* Sc13Ge2Te4C3S4 in R-3m: ML-DFT (r2SCAN) rms Fermi velocity 3.45 ×10⁵ m/s